Machine-learning estimates, not calculations

1. Cd(10-11)/YbHg(100) stack: ML-estimated r2SCAN+rVV10 work of separation 1.9 J m⁻²
2. P-6m2 WN(10-12) on R-3m RbHoS2(0001): ML-estimated r2SCAN+rVV10 (remark: this method failed a lab check: work of separation) work of separation 0.4 J m⁻²
3. R-3 Ba2BiSbO6(0001) on P-3m1 La2O3(0001): ML-estimated r2SCAN+rVV10 work of separation 0.7 J m⁻²
4. P63/mmc Ti2InN(0001) on P21/m Pt6Si5(001): ML-estimated r2SCAN+rVV10 work of separation 4.8 J m⁻²
5. V6Si5(011)/Ti3B4(001) stack: ML-estimated r2SCAN+rVV10 work of separation 3.6 J m⁻²
6. ThIr5(10-10)/NbP(001) stack: ML-estimated r2SCAN+rVV10 work of separation 5.1 J m⁻²
7. Ba2PdF6(100)/Ba3P4(100) stack: ML-estimated r2SCAN+rVV10 work of separation 1.6 J m⁻²
8. Pm-3m HoRh(110) on P63/mmc Zr(10-10): ML-estimated r2SCAN+rVV10 work of separation 3.1 J m⁻²
9. Ba2ZnAs2(010)/BaNiF6(11-20) stack: ML-estimated r2SCAN+rVV10 work of separation 2 J m⁻²
10. YPt3(110)/CaZrO3(010) stack: ML-estimated r2SCAN+rVV10 (remark: this method failed a lab check: work of separation) work of separation 1.8 J m⁻²
11. ZnTe(110)/GeS(001) stack: ML-estimated r2SCAN+rVV10 work of separation 0.3 J m⁻²
12. Ba3In2O6(001)/PrOCl(001) stack: ML-estimated r2SCAN+rVV10 work of separation 0.5 J m⁻²